Machine-learning estimates, not calculations

Pm-3m CuAu3(111) on Cmcm Hf3AlN(001) by ML-predicted r²SCAN+rVV10 -> work of separation 3.35 J/m²
film of Ag2F(10-10) [P-3m1] on HoHg(100) [Pm-3m] by ML-predicted r²SCAN+rVV10 -> work of separation 3.98 J/m²
film of LuIr2(111) [Fd-3m] on Ca2Sn(100) [Pnma] by ML-predicted r²SCAN+rVV10 (remark: this method failed a lab check: work of separation) -> work of separation 2.57 J/m²
film of MgAu(100) [Pm-3m] on TbTe(100) [Fm-3m] by ML-predicted r²SCAN+rVV10 -> work of separation 1.26 J/m²
film of TiAl3(112) [I4/mmm] on Ti2InN(0001) [P63/mmc] by ML-predicted r²SCAN+rVV10 -> work of separation 4.01 J/m²
film of GaPO4(10-12) [P3121] on GaAsO4(01-12) [P3121] by ML-predicted r²SCAN+rVV10 -> work of separation 1.68 J/m²
film of PdAs2(110) [Pa-3] on TlBiS2(10-14) [R-3m] by ML-predicted r²SCAN+rVV10 (remark: this method failed a lab check: work of separation) -> work of separation 0.76 J/m²
film of NbC(100) [Fm-3m] on NdOCl(001) [P4/nmm] by ML-predicted r²SCAN+rVV10 (remark: this method failed a lab check: work of separation) -> work of separation 0.39 J/m²
film of AlSb(111)B [F-43m] on GaSb(111)A [F-43m] by ML-predicted r²SCAN+rVV10 -> work of separation 2.14 J/m²
film of WP2(111) [Cmc21] on HfSi(001) [Pnma] by ML-predicted r²SCAN+rVV10 -> work of separation 2.59 J/m²
NiAl(110)/Li3PO4(110) stack by ML-predicted r²SCAN+rVV10 (remark: this method failed a lab check: a work of adhesion's change between two substrates) -> work of separation 0.57 J/m²
Fd-3m Pd13Te3(100) on Pmn21 Te2SO7(010) by ML-predicted r²SCAN+rVV10 (remark: this method failed a lab check: work of separation) -> work of separation 0.43 J/m²